InCa2AsN4 (space group Pmn2_1)
functional: an ML model of a calculation of effective masses (r2SCAN on HSE06's structure, without spin-orbit coupling)
mean hole mass: 2.2 mₑ